Machine-learning estimates for known or invented materials

With ML-r2SCAN+rVV10, we obtain for P-4m2 AlGaAs2(112) [zincblende (110)] on I-4 InPS4(100) (remark: this method failed a lab check) a work of separation (WoS) of 0.53 J m⁻².
With ML-r2SCAN+rVV10 with HSE06 band edges, we obtain for F-43m ScPdSb(100) deposited on Pm-3m KZnF3(100) a valence band lineup (ScPdSb measured from KZnF3) of 5.17 eV.
With ML-r2SCAN with hybrid band edges, we obtain for amorphous Ta0.7Nd0.3O2.2/GaN (remark: a learned potential made the glass; this method failed a lab check; 4f levels left out) an electron tunneling barrier of 1.57 eV.
With ML-r2SCAN+rVV10, we obtain for Im-3m Fe(100) on Fm-3m Co(100) (remark: this method failed a lab check) a work of separation (WoS) of 4.56 J m⁻².
Calculations on In0.25Ga0.75As/AlAs on In0.0625Ga0.9375As(001) with ML-HSE06 + spin-orbit coupling (remark: this method failed a lab check) yield a valence band lineup (In0.25Ga0.75As measured from AlAs) of 0.66 eV.
Calculations on CNb3O9 [C2/c] with ML-r²SCAN yield a modulus of rigidity of 58 GPa.
With ML-r2SCAN+rVV10, we obtain for amorphous Sn74Si18Mg8 oxide (remark: a learned potential made the glass) a Young's modulus (Y) of 112 GPa.
Calculations on an In0.0625Al0.25Ga0.6875As/GaAs heterostructure, (110) orientation, at the in-plane lattice constant of GaAs with ML-HSE06 + spin-orbit coupling (remark: this method failed a lab check) yield a valence band lineup (In0.0625Al0.25Ga0.6875As measured from GaAs) of -0.10 eV.